# Neural-network predictions for known or invented materials

* CaSb2Ga2 (P4/nmm, #129): ML-r2SCAN plasma energy 4.52 eV
* Sc-Hf-Os compound ScHfOs2 (F222, #22): ML-r2SCAN Drude plasma frequency calculated with r2SCAN 5.36 eV